Formula  Space group  Case  Functional  Result
Li₃Ta₄O₁₂  Pm  at 300 K  ML-r2SCAN meta-GGA  κL (isotopically pure) 2.96 W/m-K
MgScGaO₄  P1  -  ML-r2SCAN meta-GGA  κL (avg., isotopically pure, 300 K, r2SCAN-BTE) 15.3 W/m-K
AlGeO3(OH)  P2/c  at 300 K  ML-r2SCAN meta-GGA  κL (isotopically pure) 19.5 W/m-K
MgZn₃Re₄O₁₂  Amm2  at 300 K  ML-r2SCAN meta-GGA  κL (isotopically pure) 6.8 W/m-K